According to ML-HSE, a neutral O vacancy in hexagonal yttrium indium oxide in P6₃cm has a change of the net moment by a vacancy of 0.003 μB.